Learned estimates of DFT results for materials that may not exist:

Tl6I5Cl [C2/m], Se on I's site by an ML model of the study of a defect (r2SCAN+rVV10, against HSE06's band edges) (remark: further charges may be stable) -> ΔH_f of the defect at E_F = E_VBM + E_g/2 in its most favorable growth limit 0.09 eV
NbS3 [P-1], I on S's site, in the growth that favours it most by ML-r2SCAN+rVV10 with HSE06 band edges (remark: further charges may be stable) -> formation energy with the Fermi level at midgap 2.17 eV
tungsten sulfide WS2 [P6_3/mmc, No. 194], Ru on the W site by an ML model of the study of a defect (r2SCAN+rVV10, against HSE06's band edges) (remark: further charges may be stable) -> ΔH_f of the defect at E_F = E_VBM + E_g/2 in its most favorable growth limit 2.23 eV
tin niobium oxide SnNbO4 [Cm, No. 8], vacant Nb site, at the allowed chemical potentials that minimize its formation energy by ML-r2SCAN with HSE06 band edges (remark: further charges may be stable) -> formation energy with the Fermi level at midgap 2.41 eV
Mg2C3 [C2/m], interstitial H by an ML model of the study of a defect (r2SCAN, against HSE06's band edges, with one trapped carrier's self-interaction removed) (remark: further charges may be stable) -> ΔH_f of the defect at E_F = E_VBM + E_g/2 in its most favorable growth limit 1.60 eV
thulium scandium telluride TmScTe3 [Cmcm, No. 63], Al on the Sc site, at the allowed chemical potentials that minimize its formation energy by ML-r2SCAN+rVV10 with HSE06 band edges (remark: further charges may be stable) -> formation energy with the Fermi level at midgap 0.67 eV
GaAlO3 [C2/m], Cl on O's site, in the growth that favours it most by ML-r2SCAN with HSE06 band edges (remark: further charges may be stable) -> formation energy with the Fermi level at midgap 1.24 eV
potassium hafnium oxide K4HfO4 [P-1, No. 2], interstitial O, at the allowed chemical potentials that minimize its formation energy by ML-r2SCAN with HSE06 band edges (remark: further charges may be stable) -> formation energy with the Fermi level at midgap 1.11 eV
C6H4B2Li2SeCl6 [C2/c, No. 15], S on the Cl site by an ML model of the study of a defect (r2SCAN+rVV10, against HSE06's band edges) (remark: further charges may be stable) -> ΔH_f of the defect at E_F = E_VBM + E_g/2 in its most favorable growth limit 1.47 eV
cadmium selenide CdSe [F-43m, No. 216], In on the Cd site, at the allowed chemical potentials that minimize its formation energy by ML-r2SCAN+rVV10 with HSE06 band edges (remark: further charges may be stable) -> formation energy with the Fermi level at midgap -0.50 eV
SrCuSbOSe2 [P2_1/m, No. 11], La on the Sr site, at the allowed chemical potentials that minimize its formation energy by ML-r2SCAN with HSE06 band edges (remark: further charges may be stable) -> formation energy with the Fermi level at midgap 0.64 eV
thallium hafnium telluride Tl2HfTe3 [P2_1/m, No. 11], F on the Te site, at the allowed chemical potentials that minimize its formation energy by ML-r2SCAN+rVV10 with HSE06 band edges (remark: further charges may be stable) -> formation energy with the Fermi level at midgap 1.07 eV